Estimated by a model fitted to DFT

Within ML-predicted HSE06, the 1NN complex of an interstitial K atom with one C atom in place of a host O atom in monoclinic HfO2 is found to have a binding energy of the pair in charge state +4 of -0.4 eV.